* In$_3$GePt$_{12}$Au (P4/mmm, #123): ML-DFT (r2SCAN) F$_{vib}$(1000 K) -486 meV per atom
* Bi$_3$Na$_4$Ge$_3$O$_{12}$I (R$\bar{3}$, #148): ML-DFT (r2SCAN) F$_{vib}$(1000 K) -299 meV per atom
* CdCaSe$_2$ (P6$_3$/mmc, #194): ML-DFT (r2SCAN) F$_{vib}$(1000 K) -468 meV per atom
* BaNiRh2F10 (I4/mmm): ML-DFT (r2SCAN) F$_{vib}$(1000 K) -277 meV per atom
* ordered Mg$_{0.25}$Hg$_{0.5}$Zn$_{0.25}$Te (I$\bar{4}$, #82): ML-r2SCAN+rVV10 F$_{vib}$(1000 K) -534 meV per atom
* Ni$_2$Y$_5$F (I4/mcm, #140): ML-DFT (r2SCAN) F$_{vib}$(1000 K) -459 meV per atom
* MnMoSeO6 (P21212): ML-r2SCAN+U+rVV10 F$_{vib}$(1000 K) -233 meV per atom
* IrPTe (P2$_1$3, #198): ML-DFT (r2SCAN) F$_{vib}$(1000 K) -320 meV per atom
* K3Cr(PO4)2 (C2/m): ML-r2SCAN+U+rVV10 F$_{vib}$(1000 K) -195 meV per atom
* C$_{14}$H$_{21}$NO$_3$ (P2$_1$, #4): ML-r2SCAN+rVV10 F$_{vib}$(1000 K) 44 meV per atom
* ErGaSO2 (P31c): ML-DFT (r2SCAN) F$_{vib}$(1000 K) -263 meV per atom
* Sr2Ni(SeO3)3 (P-1): ML-r2SCAN+U F$_{vib}$(1000 K) -263 meV per atom
* Zn$_2$LuO$_4$H (P2$_1$, #4): ML-DFT (r2SCAN) F$_{vib}$(1000 K) -197 meV per atom
* Ba$_2$IrO$_8$H$_8$ (P2$_1$/c, #14): ML-DFT (r2SCAN) F$_{vib}$(1000 K) -72 meV per atom
* gallium(II) sulfide (GaS) (R$\bar{3}$m, #166): ML-r2SCAN+rVV10 F$_{vib}$(1000 K) -336 meV per atom
* PtCaO$_4$ (P4/mbm, #127): ML-r2SCAN+U F$_{vib}$(1000 K) -227 meV per atom
* CdHf$_3$B$_5$O$_7$F$_{15}$ (Cmc2$_1$, #36): ML-DFT (r2SCAN) F$_{vib}$(1000 K) -189 meV per atom
* Sn$_2$Mg$_2$Ba (P4/nmm, #129): ML-DFT (r2SCAN) F$_{vib}$(1000 K) -468 meV per atom
* VCr3In4Co8 (P4/mmm): ML-DFT (r2SCAN) F$_{vib}$(1000 K) -358 meV per atom
* SnRuF6 (R-3): ML-DFT (r2SCAN) F$_{vib}$(1000 K) -307 meV per atom
* FeTi$_3$Li$_2$F$_{14}$ (P$\bar{1}$, #2): ML-r2SCAN+U F$_{vib}$(1000 K) -263 meV per atom
* Ba$_4$SO$_4$Te (P2$_1$3, #198): ML-DFT (r2SCAN) F$_{vib}$(1000 K) -404 meV per atom
* NaTi$_2$B$_3$O$_{12}$ (R$\bar{3}$c, #167): ML-DFT (r2SCAN) F$_{vib}$(1000 K) -158 meV per atom
* S$_6$Ta (R$\bar{3}$m, #166): ML-DFT (r2SCAN) F$_{vib}$(1000 K) -311 meV per atom